Approximate values from a learned model for real and hypothetical materials (not first-principles results)

crystal  space group  functional  effective mass of holes [m₀]
SrZr3N3S2F  Amm2  ML-r²SCAN  0.8